ML estimates for possibly hypothetical materials.

Crystal & Symmetry & Method & Estimated energy band gap [eV] \\
\hline
K$_{4}$V$_{12}$CrMo$_{7}$O$_{56}$ & Cm & ML-DFT-HSE06 & 2.8 \\
C$_{10}$H$_{8}$CuN$_{2}$O$_{6}$PNi & P-1 & ML-DFT-HSE06 & 3.3 \\